Estimates, from a fitted model

For each compound: ML-estimated volume per atom [Å³/atom]; ML-estimated formation enthalpy [eV/atom]; ML-estimated melting point [kelvins]; ML-estimated bulk modulus K [gigapascals]; ML-estimated shear modulus μ [GPa]
FeO3 is 14.00 -0.80 440 15.6 12.4
Ba3AlTe4Br is 36.6 -1.7 1400 27.8 15.2
ZnCdN4O12 is 12.70 -0.61 610 28.9 11.4
NbTe4OF4 is 21.7 -1.7 740 25.0 14.2
Mo4P2H8O13 is 10.67 -1.6 800 51 27.5
Fe2NiSn2Au2F20 is 14.28 -2.1 720 25.2 18.1
Ta2Ni4O9 is 10.49 -2.1 2100 189 83
CaH8Si4Br2O2 is 16.69 -0.74 500 13.6 7.9